Predictions of a model fitted to DFT for possibly hypothetical materials (not calculations).

## Al3Sc(111) on LiCl(001) (rock salt structure)
ML-r²SCAN+rVV10 with HSE06 band edges results
electron barrier: 3.82 eV